# Surrogate-model predictions

B6 Ge9 Ir5 Ru10 in C2/m, no. 12
functional: ML-DFT-r2SCAN
absorption cross section per particle volume (C_abs/V) for a small sphere immersed in water, 400 to 700 nm: 10 μm²/μm³

Ag1 As4 B1 Hf2 O16(2-1-13) in R3, no. 146
functional: ML-DFT-r2SCAN
occupied surface-state level above the bulk VBM: 0.9 eV